Neural-network predictions for possibly hypothetical materials:

[ML-r2SCAN+U] Mn2CoTeO6 [R3]: vibrational free energy (600 K) = -48 meV/atom
[ML-r2SCAN+U] Ba2NiSeO6 [R-3m]: vibrational free energy (600 K) = -69 meV/atom
[ML-DFT (r2SCAN)] CrIr₃ [Pm3̄m]: vibrational free energy (600 K) = -150 meV/atom
[ML-DFT (r2SCAN)] SrP₃ [P1̄]: vibrational free energy (600 K) = -116 meV/atom
[ML-r2SCAN+rVV10] Ca₁₅Bi₃₂MgO₆₄ [C2/m]: vibrational free energy (600 K) = -102 meV/atom
[ML-DFT (r2SCAN)] Cs₂Li₁₄Pb₃O₁₄ [Immm]: vibrational free energy (600 K) = -45 meV/atom
[ML-DFT (r2SCAN)] Cs₂BaPt₂(CN)₈ [P4/mmm]: vibrational free energy (600 K) = -66 meV/atom
[ML-DFT (r2SCAN)] Y₂Se₂Te [C2/m]: vibrational free energy (600 K) = -197 meV/atom
[ML-DFT (r2SCAN)] Pt3Sc2 [P63/mmc]: vibrational free energy (600 K) = -194 meV/atom
[ML-DFT (r2SCAN)] SrAg₂SiSeS₃ [P1]: vibrational free energy (600 K) = -175 meV/atom
[ML-DFT (r2SCAN)] K₃Cr₆Se₁₄ [R3̄]: vibrational free energy (600 K) = -181 meV/atom
[ML-r2SCAN+rVV10] TaCl₄F [I4̄]: vibrational free energy (600 K) = -159 meV/atom